Estimates, from a fitted model

# ML-estimated average atomic volume [Å³]; ML-estimated thermal conductivity λ [W m⁻¹ K⁻¹]; ML-estimated Debye temperature [K]
CsCu₂BCl₂O₃ = 19.5, 1.91, 217
Na₂SrH₂W₂O₉ = 13.5, 1.44, 310
rubidium tetrafluorobromate(III) = 18.9, 0.71, 165
TiOF₅ = 13.6, 1.40, 274
CsGdW₂O₈ = 14.6, 2.52, 282
HoAsSe = 22, 2.38, 284
ZrMoMn = 16.7, 13.4, 334
CaMn₂O₁₂Si₃Zn₃ = 12.3, 2.23, 469
GdCdBO₄ = 12.4, 3.38, 370
AlH₅Ge₅Br₃N = 20, 1.64, 179
Eu3PdS5 = 22, 1.77, 250
Mg₂VIr₅C₂ = 12.8, 12.7, 311
Sr₃Y₂La₄O₁₂ = 16.1, 1.76, 396
ScPrSi = 24, 5.2, 318
Mn₃P₆Au₂₀ = 17.2, 12.4, 150
Cu₄H₆C₆I₅NO₂ (space group P2₁/c, No. 14) = 18.7, 1.34, 165